# ML estimates

When orthorhombic Ca7Yb5Si14Ni35Sn3(100) [#71] is calculated with ML-RPBE, the adsorption energy of CH3 by RPBE is 0.37 eV. We ran ML-r2SCAN on the (023) surface of Nb2WMnB3 [Cmcm] and found that its surface energy is 3.24 J/m².